Surrogate-model predictions

{"compound": "cuprite Cu2O", "system": "Ga on O's site next to Mg on Cu's site", "method": "ML-estimated HSE06", "energy released by the reaction Ga_O(+1) + Mg_Cu(+1) → Ga_O–Mg_Cu(+2) [eV]": 0.28}
{"compound": "zinc-blende GaSb", "system": "nearest-neighbour configuration of a single Cl atom replacing Sb and S on the Sb sublattice", "method": "ML-predicted HSE06", "binding energy associated with Cl_Sb(+1) + S_Sb(+1) → Cl_Sb–S_Sb(+2) [eV]": 0.17}
{"compound": "zinc-blende SiGe", "space_group": "F-43m", "system": "I_Ge-Co_i pair, an ordered alloy", "method": "estimated HSE06", "binding energy (attraction positive) for I_Ge(0) + Co_i(0) → I_Ge–Co_i(0) [eV]": 0.89}
{"compound": "InGaZnO4", "space_group": "P2/m", "system": "single Cr interstitial next to B on the Ga sublattice, an ordered alloy", "method": "surrogate HSE06", "association energy for B_Ga(0) + Cr_i(0) → B_Ga–Cr_i(0) [eV]": 0.77}
{"compound": "wurtzite AlN", "system": "one Cr atom in an interstitial position in the first coordination shell of Li at an interstitial site", "method": "ML-predicted HSE06", "binding energy (positive if they attract) (Fermi level at the valence band's top) [eV]": -1.24}
{"compound": "monoclinic HfO2", "space_group": "P21/c", "system": "C on Hf's site next to Nb on Hf's site", "method": "estimated HSE06", "binding energy of the +1 complex [eV]": 0.59}
{"compound": "α-quartz SiO2", "system": "F substituting for O paired with Zn occupying one Si site at nearest-neighbour distance", "method": "surrogate HSE06", "charge-conserving binding energy for F_O(+1) + Zn_Si(-2) → F_O–Zn_Si(-1) [eV]": 4}
{"compound": "diamond-cubic Ge", "system": "extra, interstitial O atom next to an O atom at an interstitial site", "method": "ML-HSE06", "binding energy (positive if they attract) (Fermi level at mid-gap) [eV]": 0.6}
{"compound": "zinc-blende GaAs", "system": "first-neighbour pair formed by substitutional W on the Ga site and the Be-on-Ga substitution", "method": "estimated HSE06", "pair binding energy for a Fermi level at the valence band's top [eV]": 0.66}
{"compound": "alpha-Al2O3", "space_group": "R-3c", "system": "complex of Ag at an Al site and an extra, interstitial Cu atom", "method": "ML-predicted HSE06", "fixed-charge binding energy for Ag_Al(0) + Cu_i(+2) → Ag_Al–Cu_i(+2) [eV]": 1.3}
{"compound": "A-La2O3", "system": "interstitial O and the Sb_La substitutional defect on neighbouring sites", "method": "surrogate HSE06", "binding energy for all-neutral constituents [eV]": 2.48}
{"compound": "B1 MgO", "system": "1NN complex of As occupying one O site with interstitial Cr", "method": "ML-HSE06", "pair binding energy for a Fermi level at the conduction band's bottom [eV]": 0.71}